Within ML-DFT-r2SCAN, a pair of Be_Sr and Sr_Be antisite defects in monoclinic BeO7P2Sr in P21/c, no. 14 (charge: 0) is found to have an E_f (close antisite pair) of 4.0 eV.
Within ML-DFT-r2SCAN, a pair of Ge_Os and Os_Ge antisite defects in orthorhombic Ge2Os5 in Ibam, no. 72 (charge: 0) is found to have an E_f (close antisite pair) of 1.4 eV.
A pair of Mn_Se and Se_Mn antisite defects in monoclinic Mn7Se8 in C2/m, no. 12 (charge: 0) was studied in ML-DFT-r2SCAN, where its E_f (close antisite pair) equals 4.0 eV.
Within ML-DFT-r2SCAN, a pair of Sn_Mg and Mg_Sn antisite defects in tetragonal inverse spinel magnesium orthostannate (charge: 0) is found to have an E_f (close antisite pair) of 1.2 eV.
Within ML-DFT-r2SCAN, a pair of Y_Te and Te_Y antisite defects in orthorhombic BaLiTe3Y in Cmcm, no. 63 (charge: 0) is found to have an E_f (close antisite pair) of 7.0 eV.
Within ML-r²SCAN+rVV10, In and Ga on each other's sites in CaMg5In7Ga28Sb39 in P-1 (charge: 0) is found to have an E_f (close antisite pair) of -0.1 eV.
Within ML-DFT-r2SCAN, a pair of Cu_Pt and Pt_Cu antisite defects in monoclinic Ba3Cu2La2O10Pt in C2/m, no. 12 (charge: 0) is found to have an E_f (close antisite pair) of 1.1 eV.
A pair of Zn_As and As_Zn antisite defects in monoclinic ordered Hg0.5Zn0.5As2 in C2, no. 5 (charge: 0) was studied in ML-DFT-r2SCAN, where its E_f (close antisite pair) equals 1.7 eV.
A pair of La_Al and Al_La antisite defects in tetragonal Al2BiLa5 in I4/mcm, no. 140 (charge: 0) was studied in ML-DFT-r2SCAN, where its E_f (close antisite pair) equals 1.6 eV.
A pair of Nb_Mn and Mn_Nb antisite defects in triclinic MnNb2NiP2 in P1, no. 1 (charge: 0) was studied in ML-DFT-r2SCAN, where its E_f (close antisite pair) equals 0.9 eV.
Within ML-DFT-r2SCAN, a pair of Sn_Ti and Ti_Sn antisite defects in rhombohedral ScSn4Ti6 in R-3m, no. 166 (charge: 0) is found to have an E_f (close antisite pair) of 1.9 eV.
Ti and Ca on each other's sites in Ca3Sc2Ti2Cd3O12 in Cm (charge: 0) was studied in ML-DFT-r2SCAN, where its E_f (close antisite pair) equals 0.9 eV.
Within ML-DFT-r2SCAN, a pair of Fe_Si and Si_Fe antisite defects in orthorhombic CaFeSi2 in Cmcm, no. 63 (charge: 0) is found to have an E_f (close antisite pair) of 1.3 eV.
Within ML-r²SCAN+rVV10, a pair of Hg_Cu and Cu_Hg antisite defects in triclinic CuHgIn3S6Sc3Te2 in P-1, no. 2 (charge: 0) is found to have an E_f (close antisite pair) of 0.4 eV.
A pair of Pb_Ge and Ge_Pb antisite defects in tetragonal Cd2Ge2Pb3S10 in P-42m, no. 111 (charge: 0) was studied in ML-DFT-r2SCAN, where its E_f (close antisite pair) equals 1.9 eV.
A pair of Co_Zr and Zr_Co antisite defects in cubic Co21P6Zr2 in Fm-3m, no. 225 (charge: 0) was studied in ML-DFT-r2SCAN, where its E_f (close antisite pair) equals 0.9 eV.
Within ML-DFT-r2SCAN, a pair of Mn_Cu and Cu_Mn antisite defects in tetragonal Cu9Mn7 in I4/mmm, no. 139 (charge: 0) is found to have an E_f (close antisite pair) of 0.1 eV.
A pair of Co_Al and Al_Co antisite defects in orthorhombic AlCoFe6 in Cmmm, no. 65 (charge: 0) was studied in ML-DFT-r2SCAN, where its E_f (close antisite pair) equals 0.0 eV.
Within ML-DFT-r2SCAN, Al and Mo on each other's sites in MoAl in Pm-3m (charge: 0) is found to have an E_f (close antisite pair) of 0.9 eV.
Al and Ag on each other's sites in AgAu7Al2 in R-3c (charge: 0) was studied in ML-DFT-r2SCAN, where its E_f (close antisite pair) equals 0.2 eV.
Within ML-r²SCAN+rVV10, a pair of Ir_Rh and Rh_Ir antisite defects in monoclinic IrK3Rh2Se6 in C2/m, no. 12 (charge: 0) is found to have an E_f (close antisite pair) of 0.3 eV.
Within ML-DFT-r2SCAN, a pair of Ir_Ga and Ga_Ir antisite defects in tetragonal GaIrMg in I4mm, no. 107 (charge: 0) is found to have an E_f (close antisite pair) of 2.0 eV.
Within ML-DFT-r2SCAN, a pair of Nb_W and W_Nb antisite defects in cubic Nb3W in Fm-3m, no. 225 (charge: 0) is found to have an E_f (close antisite pair) of -0.1 eV.
Within ML-DFT-r2SCAN, a pair of Sr_Pd and Pd_Sr antisite defects in tetragonal F4PdSr in I4/mcm, no. 140 (charge: 0) is found to have an E_f (close antisite pair) of 2.3 eV.